Machine-learning estimates, not calculations

| Compound | Theory | Remark | Ideal work of separation [J/m^2] |
|---|---|---|---|
| P63/mmc Os(10-10)/Fm-3m PtSn2(110) interface | ML-r²SCAN+rVV10 | - | 3 |
| Fd-3m HfW2(100)/I-42m Cu2ZnGeSe4(001) interface | ML-r²SCAN+rVV10 | this method failed a lab check: work of separation | 3.35 |
| P-4m2 InGaSb2(001) [zincblende (100)] on I-42m Cu2HgGeS4(110) | ML-r²SCAN+rVV10 | - | 0.8 |
| P42/mnm Ti2N(111)/Fm-3m Co2MnSi(110) interface | ML-r²SCAN+rVV10 | - | 3.93 |
| P63/mmc Ti3Al(0001)/P6/mmm YCu5(0001) interface | ML-r²SCAN+rVV10 | - | 4.02 |
| P-3m1 CaZn2As2(0001) on Immm CsO(010) | ML-r²SCAN+rVV10 | - | 0.78 |
| P63/mcm Hf5Ge3(0001)/F-43m ZnS(111)A interface | ML-r²SCAN+rVV10 | this method failed a lab check: work of separation | 2.32 |
| Zn(0001) on Mo2C(101) (ζ-Fe2N structure) | ML-r²SCAN+rVV10 | this method has passed no lab check, and failed one on pairs that react | 2.67 |
| Pm-3n Mo3Ge(100) on Pnma PtGe(001) | ML-r²SCAN+rVV10 | - | 3.32 |
| Fm-3m Cu(111) on P42/mnm MnO2(100) | ML-r²SCAN+rVV10 | this method failed a lab check: work of separation | 1.48 |
| Pm-3m TbZn(110)/Fm-3m MgO(100) interface | ML-r²SCAN+rVV10 | this method failed a lab check: work of separation | 0.88 |
| Pm-3n W(110)/Fm-3m ZrB12(110) interface | ML-r²SCAN+rVV10 | - | 5.61 |
| P21/m TaSe3(001)/Fd-3m Y2Ti2O7(110) interface | ML-r²SCAN+rVV10 | this method failed a lab check: work of separation | 0.37 |
| I4mm Pb2ZrTiO6(100) [perovskite (110)]/Pm-3m CsAu(110) interface | ML-r²SCAN+rVV10 | - | 0.9 |
| P63/mmc AuSn(0001)/R-3m NaScO2(10-14) interface | ML-r²SCAN+rVV10 | this method failed a lab check: work of separation | 0.56 |
| Fd-3m NdMg2(110)/P6/mmm ZrB2(10-11) interface | ML-r²SCAN+rVV10 | - | 2.57 |